Q: What does ML-DFT (r2SCAN) give for amorphous Y45Si43Ti12 oxide (remark: a learned potential made the glass)?
A: The E<sub>form</sub> is -3.36 eV atom⁻¹.

Q: What does ML-DFT (r2SCAN) give for Si<sub>0.61</sub>Sc<sub>0.36</sub>Sr<sub>0.03</sub>O<sub>1.79</sub> glass (remark: a learned potential made the glass)?
A: The E<sub>form</sub> is -3.18 eV atom⁻¹.

Q: What does ML-r2SCAN+D3 give for Ga<sub>0.11</sub>As<sub>0.13</sub>Te<sub>0.28</sub>Se<sub>0.48</sub> glass (remark: a learned potential made the glass)?
A: The E<sub>form</sub> is -0.11 eV atom⁻¹.

Task: estimate the ML-r2SCAN+D3 result for amorphous Ge30Sb8Te42Se20 (remark: a learned potential made the glass).
Answer: E<sub>form</sub> -0.02 eV atom⁻¹

Task: estimate the ML-r2SCAN+D3 result for Ga<sub>0.24</sub>As<sub>0.24</sub>Sb<sub>0.46</sub>S<sub>0.06</sub> glass (remark: a learned potential made the glass).
Answer: E<sub>form</sub> -0.16 eV atom⁻¹

Task: estimate the ML-r2SCAN+D3 result for Si<sub>0.4</sub>Sb<sub>0.12</sub>Se<sub>0.48</sub> glass (remark: a learned potential made the glass).
Answer: E<sub>form</sub> -0.21 eV atom⁻¹

Task: estimate the ML-DFT (r2SCAN) result for amorphous Si86Sc8Ta6 oxynitride with 20% N (remark: a learned potential made the glass).
Answer: E<sub>form</sub> -2.52 eV atom⁻¹

Task: estimate the ML-r2SCAN+D3 result for Ta<sub>0.08</sub>Ge<sub>0.13</sub>As<sub>0.21</sub>Se<sub>0.42</sub>S<sub>0.16</sub> glass (remark: a learned potential made the glass).
Answer: E<sub>form</sub> -0.23 eV atom⁻¹

Q: What does ML-DFT (r2SCAN) give for YGeO<sub>x</sub>N<sub>y</sub> glass (Y:Ge = 58:42, O:N = 91:9) (remark: a learned potential made the glass)?
A: The E<sub>form</sub> is -2.88 eV atom⁻¹.

Q: What does ML-r2SCAN+D3 give for Si<sub>0.14</sub>As<sub>0.11</sub>Se<sub>0.75</sub> glass (remark: a learned potential made the glass)?
A: The E<sub>form</sub> is -0.15 eV atom⁻¹.

Task: estimate the ML-DFT (r2SCAN) result for amorphous Al56As40Ti4 oxide (remark: a learned potential made the glass).
Answer: E<sub>form</sub> -2.65 eV atom⁻¹

Task: estimate the ML-r2SCAN+D3 result for Ge<sub>0.23</sub>Si<sub>0.16</sub>As<sub>0.08</sub>Te<sub>0.53</sub> glass (remark: a learned potential made the glass).
Answer: E<sub>form</sub> 0.07 eV atom⁻¹

Q: What does ML-DFT (r2SCAN) give for amorphous Sc50Si50 oxide (remark: a learned potential made the glass)?
A: The E<sub>form</sub> is -3.26 eV atom⁻¹.

Q: What does ML-r2SCAN+D3 give for Sb<sub>0.27</sub>Te<sub>0.14</sub>Se<sub>0.59</sub> glass (remark: a learned potential made the glass)?
A: The E<sub>form</sub> is -0.08 eV atom⁻¹.

Q: What does ML-DFT (r2SCAN) give for SiMgO<sub>x</sub>N<sub>y</sub> glass (Si:Mg = 89:11, O:N = 95:5) (remark: a learned potential made the glass)?
A: The E<sub>form</sub> is -2.79 eV atom⁻¹.

Task: estimate the ML-r2SCAN+D3 result for amorphous Ge18As11Se71 (remark: a learned potential made the glass).
Answer: E<sub>form</sub> -0.10 eV atom⁻¹